{"compound": "amorphous B31.6P6O62.4", "method": "ML-r2SCAN", "remark": "a learned potential made the glass", "static dielectric constant ε_0": 3.8}
{"compound": "amorphous In11.8Sn11.8Bi9.2Si4.1O63.2", "method": "ML-r2SCAN", "remark": "a learned potential made the glass", "static dielectric constant ε_0": 17}
{"compound": "amorphous Y13.6Al12.4Si11.7O62.3", "method": "ML-r2SCAN", "remark": "a learned potential made the glass", "static dielectric constant ε_0": 10}
{"compound": "a-Ta₀.₅₄Zr₀.₄W₀.₀₆Ox", "method": "ML-r2SCAN", "remark": "a learned potential made the glass", "static dielectric constant ε_0": 20}
{"compound": "amorphous Bi16.6Al8.7Ta7.9Zn4.5O62.3", "method": "ML-r2SCAN", "remark": "a learned potential made the glass", "static dielectric constant ε_0": 21}
{"compound": "amorphous Ta16.5Nb9.3Si3.2O71", "method": "ML-r2SCAN", "remark": "a learned potential made the glass", "static dielectric constant ε_0": 18}
{"compound": "amorphous Ti19.8Ga9.7Al6.5O64", "method": "ML-r2SCAN", "remark": "a learned potential made the glass", "static dielectric constant ε_0": 19}
{"compound": "amorphous Ge58Ni42 oxide", "method": "ML-r2SCAN", "remark": "a learned potential made the glass", "static dielectric constant ε_0": 9}
{"compound": "amorphous Pd49Ge34Hf17 oxide", "method": "ML-r2SCAN", "remark": "a learned potential made the glass", "static dielectric constant ε_0": 13}
{"compound": "amorphous Sc16.1Al11.8Si11.4O53.5N7.3", "method": "ML-r2SCAN", "remark": "a learned potential made the glass", "static dielectric constant ε_0": 11}
{"compound": "amorphous P84Cr13Ga3 oxide", "method": "ML-r2SCAN", "remark": "a learned potential made the glass", "static dielectric constant ε_0": 6.3}
{"compound": "amorphous In21.9Ba8.1B5.3Ti5.3O59.4", "method": "ML-r2SCAN", "remark": "a learned potential made the glass", "static dielectric constant ε_0": 15}